Estimated by a model fitted to DFT

## Ti(0001) on La2SiO5(−101) (X1 oxyorthosilicate structure)
estimated r²SCAN+rVV10 results
remark: this method failed a lab check: a work of adhesion's change between two substrates
work of separation: 1.74 J/m²

## Mo2B(101) on Bi2O2Te(112)
estimated r²SCAN+rVV10 results
remark: this method failed a lab check: work of separation
work of separation: 2.48 J/m²

## TaO2(110) on Pd(111)
estimated r²SCAN+rVV10 results
work of separation: 2.09 J/m²

## R-3m RbNdSe2(0001) on I-42d CuPN2(100)
estimated r²SCAN+rVV10 results
work of separation: 0.83 J/m²

## NiB(010) on ZrMo2(100)
estimated r²SCAN+rVV10 results
work of separation: 4.04 J/m²

## Fm-3m Pd(110) on F-43m GaP(110)
estimated r²SCAN+rVV10 results
remark: this method failed a lab check: work of separation
work of separation: 2.69 J/m²

## ZrB12(100) on LaBi(100)
estimated r²SCAN+rVV10 results
work of separation: 1.71 J/m²

## R-3c Cr2O3(01-12) on Immm Li2PdO2(011)
estimated r²SCAN+rVV10 results
work of separation: 1.24 J/m²